Ga2O3-Y2O3-WO3-SiO2 glass (28.2 mol% SiO2, 23.2 mol% Ga2O3 and 17.6 mol% Y2O3, balance WO3) | ML-r2SCAN+rVV10 (remark: a learned potential made the glass) | Young's modulus: 70 GPa
crystalline Zr3Mg on amorphous Al2O3 with 2 O/nm² between them | ML-r2SCAN (remark: a learned potential made the glass) | unrelaxed work of separation: 3.2 J/m²
Ca9Zn7CdAs6P16 in P2_1, evaluated at temperature T = 300 K | ML-r2SCAN+rVV10 | isotopically pure lattice thermal conductivity: 2.0 W/(m K)
Rh2SnTe in P21/c | ML-r2SCAN | plasma frequency: 2.7 eV
V2MoO8(010) on a rhombohedral Bi2S3(0001) substrate | ML-r2SCAN+rVV10 with HSE06 band edges | valence offset (film less substrate): -1.5 eV
In0.3125Al0.6875N/In0.1875Ga0.8125N heterostructure on In0.125Ga0.875N(0001) | ML-HSE06 + SOC (remark: this method failed a lab check) | electron barrier from the first layer into the second: -0.4 eV
Nb2AgMo2PS17 in P1 | ML-HSE06 | estimated band gap: 2.1 eV
Zr3AlPb2S2 in P3m1, (10-11) surface | ML-r2SCAN | surface energy: 0.8 J/m²